# Values estimated by a neural network for possibly hypothetical materials

We ran ML-r²SCAN+rVV10 on amorphous As₁₇In₁₅Se₆₁S₇ (remark: a learned potential made the glass) and found that its density is 4.7 g/cm3.
When amorphous 71SiO₂–18.1B₂O₃–11Al₂O₃ (mol%) is calculated with ML-r²SCAN+rVV10 (remark: a learned potential made the glass), the density is 2.2 g/cm3.
When amorphous Ta45La33Zr22 oxide is calculated with ML-r²SCAN+rVV10 (remark: a learned potential made the glass), the density is 7.0 g/cm3.
When amorphous 44.6K₂O–46.2SiO₂–9.2P₂O₅ (mol%) is calculated with ML-r²SCAN+rVV10 (remark: a learned potential made the glass), the density is 2.6 g/cm3.
When amorphous 58.2ZnO–11.5In₂O₃–20.6HfO₂–9.7Ga₂O₃ (mol%) is calculated with ML-r²SCAN+rVV10 (remark: a learned potential made the glass), the density is 6.6 g/cm3.
We ran ML-r²SCAN+rVV10 on amorphous Ge24S62Si14 (remark: a learned potential made the glass) and found that its density is 2.5 g/cm3.
When amorphous Ga8Te7Se85 is calculated with ML-r²SCAN+rVV10 (remark: a learned potential made the glass), the density is 4.4 g/cm3.
We ran ML-r²SCAN+rVV10 on amorphous Al₀.₅Hf₀.₂₉Zr₀.₂₁O₁.₁₆₇N₀.₃₈₉ (remark: a learned potential made the glass) and found that its density is 5.9 g/cm3.